Estimated by a model fitted to DFT

- Ca(001) on ZrC(001) (rock salt structure): ML-r²SCAN+rVV10 (remark: this method has passed no lab check, and failed one on pairs that react) W_sep 1.5 J/m²
- Fm-3m NiSi2(111) on P-3m1 SrZn2As2(10-11): ML-r²SCAN+rVV10 (remark: this method failed a lab check: work of separation) W_sep 0.9 J/m²
- ZnGa2Se4(100) (I-4) on a ZnGeN2(010) (Pna2_1) substrate: ML-r²SCAN+rVV10 W_sep 0.4 J/m²
- V3Si(100) (Pm-3n) on a ZnSb2O6(100) (P4_2/mnm) substrate: ML-r²SCAN+rVV10 (remark: this method failed a lab check: work of separation) W_sep 4.4 J/m²